Estimated by a model fitted to DFT

P6_3mc cadmium sulfide (0001)B on a P-62m CaAgAs(10-10) substrate
functional: ML-r²SCAN+rVV10
ideal work of separation: 1.33 J m⁻²

P6_3/mmc titanium(10-10) on a Fm-3m gold(100) substrate
functional: ML-r²SCAN+rVV10
ideal work of separation: 4.18 J m⁻²

Pmmn TaNi3(001) on a Fm-3m lanthanum(111) substrate
functional: ML-r²SCAN+rVV10
ideal work of separation: 3.52 J m⁻²

P4mm PbTiO3(210) on Fm-3m GeTe(110)
functional: ML-r²SCAN+rVV10
ideal work of separation: 0.77 J m⁻²

P6_3/mmc lanthanum(0001) on a R-3c aluminum fluoride (0001) substrate
functional: ML-r²SCAN+rVV10
remark: this method failed a lab check: work of separation
ideal work of separation: 1.68 J m⁻²

Pm-3m polonium(100) on a Pm-3m SrMg(110) substrate
functional: ML-r²SCAN+rVV10
ideal work of separation: 1.46 J m⁻²

P2_1/c arsenic trisulfide (010) on an Ama2 Sr2SnS4(010) substrate
functional: ML-r²SCAN+rVV10
ideal work of separation: 0.39 J m⁻²

P3121 IrGe4(0001) on I4/mmm MoSi2(001)
functional: ML-r²SCAN+rVV10
ideal work of separation: 2.56 J m⁻²

Fm-3m Au(110) on C2/m Al2O3(100)
functional: ML-r²SCAN+rVV10
remark: this method failed a lab check: work of separation
ideal work of separation: 0.6 J m⁻²

P6_3/mmc Ti2InN(0001) on a P6_3/mmc sodium phosphide (0001) substrate
functional: ML-r²SCAN+rVV10
remark: this method failed a lab check: work of separation
ideal work of separation: 0.82 J m⁻²

I4/mmm TaNi2(110) on an I4_1/a calcium tungstate (001) substrate
functional: ML-r²SCAN+rVV10
remark: this method failed a lab check: work of separation
ideal work of separation: 1.84 J m⁻²

Pnma Pt3Ge2(100) on a R-3m RbSmO2(10-14) substrate
functional: ML-r²SCAN+rVV10
remark: this method failed a lab check: work of separation
ideal work of separation: 1.37 J m⁻²